Estimates, from a fitted model

Input parameters for Mn2Cr0.97Mo0.03SbO6: ML-estimated band-gap energy = 1.95 electron volts
In addition, the ML-estimated formation enthalpy of Tb6WO12 is -3.52 eV/atom.
Re: ML-estimated modulus of compression of RhClO
It's 55 GPa.
ML-estimated optical dielectric constant [Na2Tb3Nb3Al2O16] = 4.32
Working with SiAg2HgS4? Remember its ML-estimated incompressibility is 37 GPa.
Likewise, La5Ag6.33S6.98Se0.02O4 possesses an ML-estimated bandgap of 2.2 electron-volts.
La2RbRuO6 (RT): ML-estimated mean atomic volume = 15.2 Å³ per atom
As for HNSr2, its ML-estimated atomic volume Ω is 19.60 Å³/atom.